CuCdGe2P4 (I-4); ML-r²SCAN; valence-band density-of-states effective mass 1.33 m_0
HfFeBC (Pm, No. 6); ML-r²SCAN; maximum local magnetic moment 2.05 μ_B
BaGeO3 (C2/c), As on Ge's site, in the growth that favours it most; ML-r²SCAN with HSE06 band edges (remark: further charges may be stable); E$_{f}$(q = +1, E$_{F}$ = E$_{VBM}$) -2.41 eV
Sc$_{2}$Cu$_{17}$ (R$\bar{3}$m, No. 166); ML-r²SCAN; interband contribution to ε$_{2}$ at 2 eV 12.5
Mg8TeSe3S4 (I-42d); ML-r²SCAN+rVV10; zero-point energy 40.1 meV/atom
Ta2TiCr2Ni2O12 (C2/c), at 300 K; ML-r²SCAN+U; percentage of lattice thermal conductivity from wave-like tunnelling 7.8
BiGaO$_{3}$ (R$\bar{3}$c, No. 167); ML-HSE06; predicted band-gap energy (incl. SOC) 3.27 eV
rhombohedral CuRhO$_{2}$(10$\bar{1}$4) on a cubic InP(100) substrate; ML-r²SCAN+rVV10; shortest film–substrate distance 2.04 angstrom
MgTi$_{2}$Al$_{3}$ (P4/mmm, No. 123); ML-r²SCAN; elastic stiffness constant C$_{44}$ 93.9 GPa
MgIrPtCo (F$\bar{4}$3m, No. 216); ML-r²SCAN; predicted band-gap energy (incl. SOC) 0.00 eV
NaCoPS$_{4}$ (P4$_{2}$/mnm, No. 136); ML-r²SCAN+rVV10 and r²SCAN; mean polar LO phonon energy 29.0 meV
RbNiBr$_{3}$ (rubidium nickel tribromide) (Pnma, No. 62); ML-r²SCAN+U+rVV10; mass density 4.55 g/cm^3
Cu$_{2}$SnGeAs$_{4}$ (I$\bar{4}$, No. 82); ML-r²SCAN; colour parameter L* 62.5
La$_{5}$Ge$_{4}$ (C2/m, No. 12); ML-r²SCAN; hyperbolic window width 0.000 eV
Ti$_{6}$GaSe$_{5}$ (C2/m, No. 12); ML-r²SCAN; optical absorption per unit volume of a small spherical particle in water between 400 and 700 nm 19.1 μm²/μm³
Ga$_{2}$Te$_{3}$ (gallium(III) telluride) (Cc, No. 9), I dopant on a Te site (ITe); ML-r²SCAN+rVV10 with HSE06 band edges (remark: further charges may be stable); (+/0) level's depth below the conduction band minimum 0.20 eV
K$_{6}$MgCl$_{8}$ (Fm$\bar{3}$m, No. 225); ML-r²SCAN; non-SOC r2SCAN band gap 5.78 eV
ScSeI (Pmmn, No. 59); ML-r²SCAN+rVV10; atomization energy per atom with SOC 4.42 eV atom⁻¹
cubic Ir(111)/orthorhombic Ag$_{2}$BaSnS$_{4}$(100); ML-r²SCAN+rVV10 with HSE06 band edges (remark: this method failed a lab check); hole barrier height 0.13 eV
CsCaBr$_{3}$ (cesium calcium bromide) (Pm$\bar{3}$m, No. 221); ML-r²SCAN; Δn 0.001
Mg$_{6}$CuGa$_{2}$ (P$\bar{6}$2m, No. 189); ML-r²SCAN; N(E$_{F}$) 0.327 per eV per atom
Cs$_{2}$B$_{2}$Si$_{3}$O$_{10}$ (C222$_{1}$, No. 20); ML-r²SCAN; (k_t²)_max 0.04 %
Hf$_{4}$Ti$_{8}$SiGe$_{3}$As$_{4}$ (Pmm2, No. 25); ML-r²SCAN; cohesive energy per atom 5.47 eV atom⁻¹
BaPo (barium polonide) (Cmcm, No. 63); ML-r²SCAN; non-SOC r2SCAN band gap 1.76 eV